compound	method	remark	conduction-band offset (second layer minus the first layer) [eV]
InGaSb (In content 43.75%)/InAsP (P content 18.75%) interface, strained to In₀.₁₂₅Al₀.₈₇₅Sb (001)	ML-HSE06 + SOC	this method failed a lab check	-0.64
In₀.₈₁₂₅Ga₀.₁₈₇₅As₀.₅₆₂₅P₀.₄₃₇₅/InAlP (In content 56.25%) interface, strained to GaAs₀.₄₃₇₅Sb₀.₅₆₂₅ (110)	ML-HSE06 + SOC	this method failed a lab check	0.55
AlAsSb (Sb content 93.75%)/In₀.₀₆₂₅Al₀.₉₃₇₅As₀.₅Sb₀.₅ interface, strained to GaSb (001)	ML-HSE06 + SOC	this method failed a lab check	-0.29
In0.25Al0.5Ga0.25N/Al0.3125Ga0.6875N on In0.0625Al0.9375N(10−10)	ML-HSE06 + SOC	this method failed a lab check	0.55
Hg₀.₆₂₅Zn₀.₃₇₅S₀.₈₁₂₅Te₀.₁₈₇₅/Si interface, strained to Si₀.₂₅Ge₀.₇₅ (001)	ML-HSE06 + SOC	this method failed a lab check	0.27
In0.4375Al0.5625Sb/Hg0.4375Mg0.5625Se0.8125Te0.1875 on GaSb(001)	ML-HSE06 + SOC	this method failed a lab check	-0.99
In0.9375Al0.0625P/In0.5Al0.5As0.375P0.625 on InAs0.625P0.375(001)	ML-HSE06 + SOC	this method failed a lab check	0.34
GaAsP (P content 37.5%)/AlAsP (P content 12.5%) interface, strained to GaAs (001)	ML-HSE06 + SOC	this method failed a lab check	-0.18
Zn₀.₄₃₇₅Mg₀.₅₆₂₅S₀.₅₆₂₅Te₀.₄₃₇₅/MgSSe (Se content 75%) interface, strained to InP (110)	ML-HSE06 + SOC	this method failed a lab check	0.07
ZnCdSe (Zn content 43.75%)/In₀.₃₁₂₅Al₀.₆₈₇₅As₀.₁₂₅P₀.₈₇₅ interface, strained to In₀.₁₈₇₅Ga₀.₈₁₂₅As (001)	ML-HSE06 + SOC	this method failed a lab check	0.47
GaAsSb (Sb content 6.25%)/In₀.₁₈₇₅Al₀.₈₁₂₅As₀.₅P₀.₅ interface, strained to GaP₀.₄₃₇₅Sb₀.₅₆₂₅ (001)	ML-HSE06 + SOC	this method failed a lab check	0.29
GaAlSb (Ga content 37.5%)/InGaAs (In content 81.25%) interface, strained to GaAs (001)	ML-HSE06 + SOC	this method failed a lab check	-0.56
GaAsP (P content 18.75%)/HgMgS (Hg content 25%) interface, strained to InP (001)	ML-HSE06 + SOC	this method failed a lab check	0.08
InGaAs (In content 93.75%)/HgCdS (Hg content 6.25%) interface, strained to InP (001)	ML-HSE06 + SOC	this method failed a lab check	0.21
InAs/HgCdSe (Hg content 18.75%) interface, strained to GaSb (001)	ML-HSE06 + SOC	this method failed a lab check	0.12
In0.9375Ga0.0625As/In0.8125Ga0.1875As0.875Sb0.125 on AlAs0.25Sb0.75(001)	ML-HSE06 + SOC	this method failed a lab check	0.03
InAlAs (In content 25%)/ZnSe interface, strained to Al₀.₈₁₂₅Ga₀.₁₈₇₅As (110)	ML-HSE06 + SOC	this method failed a lab check	-0.15
In₀.₁₂₅Ga₀.₈₇₅As₀.₆₂₅Sb₀.₃₇₅/Cd₀.₅₆₂₅Mg₀.₄₃₇₅S₀.₁₈₇₅Se₀.₈₁₂₅ interface, strained to Cd₀.₃₇₅Mg₀.₆₂₅Se (001)	ML-HSE06 + SOC	this method failed a lab check	0.18
In0.0625Ga0.9375As0.5625Sb0.4375/In0.25Ga0.75As0.75Sb0.25 on InP(001)	ML-HSE06 + SOC	this method failed a lab check	-0.22
InAs/AlGaSb (Al content 18.75%) interface, strained to InAs (110)	ML-HSE06 + SOC	this method failed a lab check	1.09
InGaP (In content 50%)/InAlAs (In content 31.25%) interface, strained to In₀.₅Al₀.₅As (001)	ML-HSE06 + SOC	this method failed a lab check	0.31
AlAs/GaAsP (P content 25%) interface, strained to GaAs (001)	ML-HSE06 + SOC	this method failed a lab check	0.05
AlGaSb (Al content 12.5%)/GaSb interface, strained to AlSb (001)	ML-HSE06 + SOC	this method failed a lab check	-0.07
AlAsSb (Sb content 31.25%)/In₀.₁₈₇₅Al₀.₈₁₂₅As₀.₆₂₅Sb₀.₃₇₅ interface, strained to In₀.₂₅Al₀.₇₅As (001)	ML-HSE06 + SOC	this method failed a lab check	0.08